Estimates from a network trained on simulations for materials that may not exist (not calculations)

formula, space group, system, method, remark, result
glassy Hf-Al-Nb-O (cation ratio Hf:Al:Nb = 62:32:6), -, -, ML-r2SCAN+rVV10, a learned potential made the glass, density 7.6 g/cm³
potassium neodymium calcium oxide (KNdCaO3), C2/m, at a temperature of 300 K, ML-r²SCAN, -, isotopically pure lattice thermal conductivity 4 W/(m K)
La2CuSbSe5, Pnma, -, ML-r2SCAN+rVV10, -, predicted band gap 0.9 eV
Yb4Al2Sb2Se3, R-3m, -, ML-r²SCAN, -, predicted band gap 0.0 eV